glassy TiGaTe (atomic ratio Ti:Ga:Te = 37:25:38) by ML-r²SCAN+rVV10 (remark: a learned potential made the glass) => density ρ 5.5 g cm⁻³
glassy Zr15.7Hf12.7Ti5O66.7 by ML-r²SCAN+rVV10 (remark: a learned potential made the glass) => density ρ 6.8 g cm⁻³